Compound; Symmetry; Method; Interband ε2 (1.5 eV)
Ga₈TiSc₂; P4/mmm; ML-r2SCAN meta-GGA; 29.5